Machine-learning estimates, not calculations

Within ML-estimated HSE06, a vacancy on the In sublattice and Ag at a site normally held by In on neighbouring sites in zinc-blende InP is found to have a binding energy (positive if they attract) (Ag_In(0) + v_In(0) → Ag_In–v_In(0)) of 1.15 eV.
A Zn_C substitution beside Be replacing a Si atom in 3C-SiC was studied in estimated HSE06, where its association energy for Be_Si(0) + Zn_C(+2) → Be_Si–Zn_C(+2) equals 2.87 eV.
The first-neighbour pair formed by Be at a site normally held by La and an interstitial F atom in A-type La2O3 was studied in surrogate HSE06, where its binding energy (positive if they attract) (between neutral defects) equals 1.1 eV.
Within ML-predicted HSE06, Ge at a site normally held by Ga as a nearest neighbour of a single Ca atom replacing Ga in wurtzite GaN (P63mc) is found to have a charge-neutral pair binding energy of 3.27 eV.
Within ML-predicted HSE06, a complex of Nb substituting for Ga and Zr in place of one Ga atom in β-Ga2O3 is found to have a binding energy (positive if they attract) (Nb_Ga(+2) + Zr_Ga(+1) → Nb_Ga–Zr_Ga(+3)) of -0.58 eV.
A nearest-neighbor pair of a hafnium atom occupying a titanium site and fluorine in place of one oxygen atom in anatase TiO2 was studied in ML-predicted HSE06, where its binding energy (positive if they attract) (between neutral defects) equals -0.1 eV.
Within ML-predicted HSE06, the nearest-neighbour configuration of the Nb_Sn substitutional defect and an interstitial Na atom in rutile SnO2 is found to have a binding energy of the neutral pair of -0.25 eV.
W occupying one Ga site and a vacant As site on neighbouring sites in zinc-blende GaAs was studied in ML-predicted HSE06, where its equilibrium binding energy at the conduction band's bottom equals 1.34 eV.
Within ML-HSE06, Li on Hf's site next to interstitial Li in o-HfO2 (Pca21) is found to have a complex binding energy for total charge -2 of 1.63 eV.
A C_O substitution paired with a V_Mg vacancy in MgO (Fm-3m) was studied in ML-estimated HSE06, where its association energy for C_O(+2) + v_Mg(-2) → C_O–v_Mg(0) equals 3.6 eV.
Within estimated HSE06, substitutional rhenium on the gallium sublattice beside magnesium on the gallium site in zinc-blende GaSb is found to have a pair binding energy at total charge 0 of 0.25 eV.
Within ML-predicted HSE06, W on the Si site next to a C interstitial in orthorhombic Si2N2O is found to have a binding energy for all-neutral constituents of 1.83 eV.
Within estimated HSE06, Ge on the Si sublattice paired with Nb substituting for Si at nearest-neighbour distance in zircon-type HfSiO4 is found to have an association energy for Ge_Si(+1) + Nb_Si(+1) → Ge_Si–Nb_Si(+2) of -0.18 eV.
A complex of one Cr atom in an interstitial position and the Si_Ge substitutional defect at nearest-neighbour separation in quartz-type GeO2 was studied in ML-predicted HSE06, where its defect-pair binding energy for Si_Ge(0) + Cr_i(+2) → Si_Ge–Cr_i(+2) equals 0.09 eV.
Vanadium in an interstitial position next to an O vacancy defect in low quartz (SiO$_{2}$) was studied in surrogate hybrid DFT (HSE06), where its binding energy (positive if they attract) (v_O(+2) + vanadium_i(+2) → v_O–vanadium_i(+4)) equals -2.09 eV.
A complex of Ta substituting for Zr and an extra, interstitial N atom in zircon, ZrSiO4 was studied in ML-estimated HSE06, where its complex binding energy for total charge -2 equals 0.88 eV.